{"formula": "RhTe/6H-SiC(000-1) Schottky junction", "xc": "ML-r2SCAN with HSE06 band edges", "remark": "this method failed a lab check", "n-type SBH [eV]": 1.28}
{"formula": "non-crystalline Se0.69As0.16Si0.15", "xc": "ML-r2SCAN+D3", "remark": "a learned potential made the glass", "formation energy E_f [eV atom⁻¹]": -0.18}
{"formula": "RhAs/Si(110) Schottky junction, with segregated Ga", "xc": "ML-r2SCAN with HSE06 band edges", "remark": "this method failed a lab check", "n-type SBH [eV]": 0.63}
{"formula": "Ge/GaP0.875Sb0.125 heterojunction, coherently strained to (110)-oriented In0.3125Al0.25Ga0.4375As", "xc": "ML-HSE06+SOC", "remark": "this method failed a lab check", "VBO (Ge − GaP0.875Sb0.125) [eV]": 0.61}
{"formula": "a-Ni0.49B0.24Ta0.14Ga0.13", "xc": "ML-r2SCAN", "remark": "a learned potential made the glass", "dens. [g cm⁻³]": 9.98}
{"formula": "amorphous Ti26N26Zr25Nb23 oxide", "xc": "ML-r2SCAN", "remark": "a learned potential made the glass", "ε(0)": 21.3}
{"formula": "hexagonal Co(0001) contact on SrSb2O6(11-20)", "xc": "ML-r2SCAN+rVV10 with HSE06 band edges", "remark": "this method failed a lab check", "n-type SBH [eV]": 1.05}
{"formula": "platinum aluminum germanide PtAl4Ge5", "sg": "P-1, #2", "xc": "ML-HSE06", "estimated band-gap energy [eV]": 0.00}
{"formula": "potassium silver molybdenum oxide K3AgMo2O8", "sg": "P-3m1, #164", "xc": "ML-r2SCAN", "average electron effective mass [mₑ]": 6.1}
{"formula": "LaVO3", "sg": "R-3", "xc": "ML-r2SCAN+U", "incompressibility [GPa]": 152}
{"formula": "monolayer GaSe on NiAl(110)", "xc": "ML-r2SCAN+rVV10 with HSE06 band edges", "remark": "this method failed a lab check", "n-type SBH [eV]": 1.03}
{"formula": "intermetallic TiWRh2", "sg": "Fm-3m, #225", "case": "(211) facet", "xc": "ML-r2SCAN", "work function [eV]": 4.19}
{"formula": "C6H6I2N4Ge", "sg": "C2/c", "xc": "ML-r2SCAN+rVV10", "average electron effective mass [mₑ]": 3.5}
{"formula": "NiAl(110) contact on BaS(100)", "xc": "ML-r2SCAN+rVV10 with HSE06 band edges", "remark": "this method failed a lab check", "n-type SBH [eV]": 0.73}
{"formula": "intermetallic NbRe", "sg": "Cmmm, #65", "xc": "ML-r2SCAN", "formation energy from the elements [eV atom⁻¹]": -0.22}
{"formula": "Cd(0001)/ML GaSe junction", "xc": "ML-r2SCAN+rVV10", "unrelaxed separation energy per unit area [J/m^2]": 0.34}
{"formula": "intermetallic Zn3Ta5La15", "sg": "P4/mbm, #127", "xc": "ML-r2SCAN", "formation energy from the elements [eV atom⁻¹]": 0.05}
{"formula": "NaI(100) grown on AgAlTe2(101)", "xc": "ML-r2SCAN+rVV10 with HSE06 band edges", "VBO (NaI − AgAlTe2) [eV]": -1.47}
{"formula": "Ti6Pd7Zn16", "sg": "Fm-3m", "case": "(110) surface", "xc": "ML-r2SCAN", "specific surface energy [J/m^2]": 1.47}
{"formula": "Ti2Cu3/GaN(10-10) Schottky junction", "xc": "ML-r2SCAN", "interface energy E_int [J/m^2]": -0.27}
{"formula": "Zr3Be/Al2O3 stack", "xc": "ML-r2SCAN", "remark": "a learned potential made the glass", "unrelaxed interfacial separation energy per unit area [J/m^2]": 3.59}
{"formula": "Lu2Be2SiO7", "sg": "P-421m", "xc": "ML-HSE06", "estimated band-gap energy [eV]": 6.96}
{"formula": "amorphous S33Te67", "xc": "ML-r2SCAN+rVV10", "remark": "a learned potential made the glass", "dens. [g cm⁻³]": 4.90}
{"formula": "Mg2O2F2", "sg": "C2/m, #12", "xc": "ML-r2SCAN+rVV10", "hole effective mass m_p* [mₑ]": 5.1}